Rough figures, taken from calculations and perturbed at random.

System: TaSn2 on SiGe(110) (remark: this method failed its lab check); functional: approximate r2SCAN with HSE06 band edges; φBn: about 0.58 eV.
The entry for Ir(001) on Pd2Si(10−11) (Fe2P structure) records the approximate r2SCAN+rVV10 separation work as about 3.8 J/m2.
We report the approximate HSE06 hybrid DFT band offset shift (Si₀.₇₅Ge₀.₂₅ − Si) for carbon substituted for germanium or silicon at the interface of Si₀.₇₅Ge₀.₂₅ grown on Si(110) (incorporated dose: 1.19x10^14 at/cm2) (remark: the alloy is an ordered stand-in) as 0.0 eV.
This section concerns Mg in place of Al or Ga at the interface of AlN on GaN(0001) (2.85×10¹⁴ per cm²), whose segregation energy E_seg from the AlN interior in approximate r2SCAN meta-GGA is -0.30 eV.
What does approximate PBE0 give for the binding energy for (V_Zn-V_Zn)³⁻ from V_Zn²⁻ + V_Zn⁻ (positive means attraction) of a complex of a Zn vacancy and a Zn vacancy in indium gallium zinc oxide (P2/m, chemically ordered alloy) (remark: v_Zn–v_Zn can rearrange into a lower defect)? -0.28 eV.
Approximate HSE06 hybrid DFT energy of segregation from the germanium interior to the interface for Al_Ge or Al_Si at the Ge/Si(001) interface (incorporated dose: 1.69x10^14 at/cm2): 0.11 eV.
Note that the approximate r2SCAN+rVV10 with HSE06 band edges φBn for Pd(001) on YVO4(110) (zircon structure) is about 0.21 eV.
Here the transition level ε(+/0) measured from the VBM for a complex of a N-for-Se substitution and a Re-for-W substitution in 2H-tungsten(IV) selenide (remark: at or just beyond a band edge in HSE06) is given by approximate HSE06 hybrid DFT as -0.30 eV.
The approximate HSE06 hybrid DFT number for the transition level ε(6+/+) measured down from the CBM of P on N's site next to Sc on Ga's site in wurtzite GaN (P63mc) (remark: P_N–Sc_Ga(+6) can rearrange into a lower defect; P_N–Sc_Ga(+6) may not be converged) is 3.11 eV.
